GeK₂Se₄Zn [Fddd, no. 70], at 300 K by ML-r2SCAN+rVV10 -> % of heat-carrying phonon scattering from 4ph processes 19.2
Mg2Co3Ni7N4 [R-3m] by ML-r²SCAN -> Poisson's ratio (μ) 0.314
HfMoAs [P-62m] by ML-r²SCAN -> Poisson's ratio (μ) 0.273
cubic LaSn₃(111) on top of rhombohedral InSe(0001) by ML-r2SCAN+rVV10 -> minimum distance across the interface d_min 3.26 angstrom
NaNpO₅P [C2/c, no. 15] by ML-HSE06 -> predicted smallest direct gap 3.39 eV
Ag₂Pd₃Zn [P6/mmm, no. 191] by ML-r²SCAN -> absorptive part ε_2 of the interband dielectric function averaged from 800 to 2500 nm 21.1
Ag₂₁Co₉Re₂W₂ [R3̄m, no. 166] by ML-r²SCAN -> elastic anisotropy index Aᵁ 0.96
IrMg₃Sn₃Ti₂ [Fm3̄m, no. 225] by ML-r²SCAN -> volume-normalized absorption cross section of a small nanosphere in water (700–1350 nm) 4.76 μm²/μm³